Within ML-r2SCAN+rVV10, rubidium monoxide (Rb2O) (space group R-3m) is found to have a vibrational free energy at 200 K of -10.6 meV atom⁻¹. Mn12Yb2As7 (space group P-6) was studied in ML-r2SCAN, where its estimated Eg (with SOC) equals 0.00 eV. Tb2Lu7Cu7Te3Se14 (space group C2/m) (at 300 K) was studied in ML-r2SCAN, where its lattice thermal conductivity along [001] equals 1.30 W m-1 K-1. Within ML-r2SCAN, InIrMnCr (space group Pmmm) is found to have a spectral reflectance R(λ) at 650 nm of 50.2 %. ZnLa2S4 (space group Pnma) (T = 300 K) was studied in ML-r2SCAN, where its phonon thermal conductivity κph in grains of size 100 nm equals 1.46 W m-1 K-1. Au2Sb3 (space group R-3m) was studied in ML-r2SCAN, where its spectral reflectance R(λ) at 550 nm equals 86.1 %. MoZr4C4 (space group I4/m) was studied in ML-r2SCAN, where its saturation magnetization equals 0.022 T. Within ML-r2SCAN+rVV10, WSiC glass (atomic ratio W:Si:C = 54:42:4, 2.861 g/cc) (remark: a learned potential made the glass) is found to have an average distance between bonded atoms of 2.284 Å. In3AlS6 (space group P2_1/m) was studied in ML-r2SCAN+rVV10, where its Young modulus equals 57 GPa. CaPtGe3 (space group I4mm) was studied in ML-r2SCAN, where its ε1 at 633 nm equals 0.0. Within ML-r2SCAN, Re9O2N4 (space group P-3c1) is found to have a calculated density of 17.1 g/cm³. Within ML-r2SCAN+rVV10 shifted to the HSE06 gap, C15H15NTe2 (space group P-1) is found to have a photon energy hν at the 1 per micron onset of direct absorption of 2.47 eV. Within ML-r2SCAN, Ta2Ba4K3Cs3O12 (space group Cm) is found to have a polaron-renormalized electron effective mass of 1.24 m_0. RbC4O2N2H3S (space group C2/m) was studied in ML-r2SCAN, where its first-moment Debye temperature equals 1716 K. Within ML-r2SCAN+rVV10, ScAsSe4 (space group C2/m) is found to have a Debye-averaged speed of sound of 1.94 km s⁻¹. Zn4MgTe5 (space group P422) was studied in ML-r2SCAN, where its electronic polarizability αe equals 47.6 Å³ per formula unit.